Neural-network predictions for known or invented materials (not first-principles results)

With ML-RPBE, we obtain for a (112)-oriented surface of TbPt2As2 in P4/nmm a N adsorption energy (RPBE) of 0.9 eV.
Calculations on a (001)-oriented surface of ThFeHfN in P4/nmm with an ML model of the study of adsorption in HSE06+D4 (starting from r2SCAN's structures) yield a S* adsorption energy ΔE_ads (hybrid DFT, HSE06+D4) of -2.8 eV.
Calculations on a (01-12)-oriented surface of YNb2Fe9 in R-3m with an ML model of the study of adsorption in HSE06 (starting from r2SCAN+rVV10's structures) yield an E_ads of CO (HSE06) of -2.5 eV.
With ML-RPBE, we obtain for the (100) surface of Mn3Ge2Si in P21/c a N adsorption energy (RPBE) of 0.0 eV.
With ML-RPBE, we obtain for a (201)-oriented surface of Cd2OS in Pnma a N adsorption energy (RPBE) of 2.3 eV.
With an ML model of the study of adsorption in HSE06 (starting from r2SCAN's structures), we obtain for the (101) surface of Pt9Ge7 in P4mm an E_ads(H) from HSE06 of -0.4 eV.
With ML-RPBE, we obtain for a (112)-oriented surface of NbP in I41/amd a N adsorption energy (RPBE) of -0.5 eV.
With ML-RPBE, we obtain for a (010)-oriented surface of Ag2HgGeSeS3 in Cm a DFT-RPBE CO adsorption energy of -0.2 eV.
Calculations on a (10-11)-oriented surface of Cr2Co3Ge in R-3m with an ML model of the study of adsorption in HSE06+D4 (starting from r2SCAN's structures) yield a Cl* adsorption energy ΔE_ads (hybrid DFT, HSE06+D4) of -2.0 eV.
With ML-RPBE, we obtain for a (110)-oriented surface of ordered W0.5Mo0.5Si2 in P4/mmm a H adsorption energy (RPBE) of -0.3 eV.
With an ML model of the study of adsorption in HSE06+D4 (starting from r2SCAN's structures), we obtain for a (0001)-oriented surface of CaZrO3 in R-3 an adsorption energy E_ads of CO calculated using HSE06 with the D4 dispersion correction of -0.4 eV.
Calculations on a (001)-oriented surface of HfV2O6 in C2/m with ML-RPBE yield a DFT-RPBE CO adsorption energy of -0.3 eV.
With ML-RPBE, we obtain for the (112) surface of Ni5CdSi in P4/mmm a DFT-RPBE CO adsorption energy of -1.9 eV.
With ML-r2SCAN, we obtain for a (010)-oriented surface of YScPd2Al4 in Amm2 a r²SCAN adsorption energy of CO of -2.2 eV.
Calculations on a (111)-oriented surface of LaIr3 in Pm-3m with ML-RPBE yield a N adsorption energy (RPBE) of -0.7 eV.
With an ML model of the study of adsorption in HSE06+D4 (starting from r2SCAN's structures), we obtain for a (10-12)-oriented surface of Mg36C4BiN3 in P-3m1 a S* adsorption energy ΔE_ads (hybrid DFT, HSE06+D4) of -2.4 eV.
Calculations on a (001)-oriented surface of Hf3Ni2Ru in P4/mmm with an ML model of the study of adsorption in HSE06 (starting from r2SCAN's structures) yield an E_ads(O) from HSE06 of -2.6 eV.
With an ML model of the study of adsorption in HSE06+D4 (starting from r2SCAN's structures), we obtain for the (10-11) surface of TiTaAuN in P-3m1 an adsorption energy E_ads of CO calculated using HSE06 with the D4 dispersion correction of -2.4 eV.
With an ML model of the study of adsorption in HSE06+D4 (starting from r2SCAN's structures), we obtain for a (210)-oriented surface of Nb2NiZn in P4/mmm a Cl* adsorption energy ΔE_ads (hybrid DFT, HSE06+D4) of -2.6 eV.
With ML-RPBE, we obtain for a (001)-oriented surface of Ti3RePd2 in P4/mmm a H adsorption energy (RPBE) of -0.5 eV.
With an ML model of the study of adsorption in HSE06+D4 (starting from r2SCAN's structures), we obtain for a (0001)-oriented surface of Pt3Ni in P63/mmc an adsorption energy E_ads of H2O calculated using HSE06 with the D4 dispersion correction of -0.6 eV.
Calculations on a (01-111)-oriented surface of CoTi2Al4 in R-3m with ML-RPBE yield a C adsorption energy (RPBE) of 1.4 eV.
Calculations on a (001)-oriented surface of Ti2CuAg3 in P-4m2 with ML-RPBE yield a H adsorption energy (RPBE) of 0.2 eV.
Calculations on the (01-1) surface of Mg11Zn2Sb6As8 in P-1 with an ML model of the study of adsorption in HSE06 (starting from r2SCAN+rVV10's structures) yield an E_ads(S) from HSE06 of -0.8 eV.